Calculated results with some random noise added

approximate HSE06 gives Zn_int carrying total charge +2 in bixbyite Sc2O3 a hopping barrier for long-range diffusion (in all three dimensions) of 0.91 eV.
approximate HSE06 gives Ti migration by the vacancy mechanism in InP (F-43m) (zinc-blende, on In's site, paired with a vacancy of In, charge -2) a rate-limiting migration barrier (in all three dimensions) of 1.84 eV.